Estimates, from a fitted model

Columns: ML-estimated fundamental band gap [eV]; ML-estimated rigidity modulus [gigapascals]; ML-estimated bulk modulus [GPa]; ML-estimated Debye temperature [K]; ML-estimated volume per atom [Å³]
Nd3W0.9Mo0.1I3S6, 1.66 19.1 39.8 198 27
Ba2Te3O11, 2.95 40.7 87 326 14.6
Si0.96SbTe3Se0.04, 0.59 14.2 31.6 177 32
RbY2AuS4, 2.21 27.2 57 240 25
AlAs0.95Sb0.05, 2.03 41.8 74 385 23
Pb0.8Ba0.2Se, 0.71 24.4 46.5 175 30
tetragonal Bi0.34Dy0.66VO4 (I4_1/amd, tetragonal), 2.84 43.5 125 364 13.8
MoGeSe4, 1.01 23.4 39.8 223 22